Surrogate-model predictions

ML-estimated DFT-HSE06 predicts that a pair made of In on the Ga site and Fe on the Ga site (In_Ga–Fe_Ga) in zinc blende GaAs (remark: shallow levels aren't counted) has a charge-state transition level (-/0) referenced to the VBM of 0.52 eV.